Wherever a method is named below, the value is a machine-learned estimate of what it would give, not a calculation or measurement. Some random noise has been added.

Q: What is the ML-HSE06 total cluster binding energy for a complex of one vacancy and one P and two C on adjoining lattice sites in germanium (remark: all defects neutral)? A: 1.89 eV.
Within ML-HSE06, the trapping energy (energy released when the neutral cluster binds one more neutral interstitial) for a cluster of three Te substituted next to a vacancy in diamond-cubic germanium with one platinum atom in an interstitial position attached comes to about 1.60 eV.
The short answer is that the ML-r2SCAN interface segregation energy for a single palladium interstitial at the Si(110) face beneath a layer of Hf$_{4}$CuSi$_{4}$ (remark: an idealized interface) is -2.3 eV.
Checked the ML-HSE06 pairing energy (energy released on pairing) for neutral defects for Pd on Ge's site next to Y on Ge's site in zinc-blende SiGe (F-43m, an ordered alloy) and got 1.23 eV.
Next is In(101) on La-terminated La$_{2}$SiO$_{5}$(010) with 6.5e14 chlorine atoms per square centimetre between them (remark: not checked against measurements), where ML-r2SCAN puts the work of separation after relaxation at 0.9 J/m2.
Method: ML-r2SCAN; property: energy of segregation (dopant at the optimal interface site minus dopant in the semiconductor); structure: an extra chromium atom between lattice sites at the ZrGe$_{2}$/Ge(110) interface (remark: an idealized interface); value: -2.8 eV.
In the case of an interface holding nitrogen at a dose of 1.0e15 cm^-2 between Cu(111) and MoB$_{2}$(10$\bar{1}$4) (remark: not checked against measurements), the relaxed separation work (lower of the values for leaving the impurity on the film or on the substrate) from ML-r2SCAN is about 2.1 J/m2.
The E_b for neutral pair from neutral constituents (positive = bound) that ML-HSE06 assigns to the Fe–Cd complex (Fe_{Si}–Cd_{Si}) in zincblende SiGe (ordered alloy) is about 0.8 eV.
Estimated E$_{bind}$ for neutral pair from neutral constituents (energy cost of separating the pair) for a cobalt–tantalum defect pair (Co$_{i}$–Ta$_{Zn}$) in zincblende ZnSe (ML-HSE06): 2.3 eV.
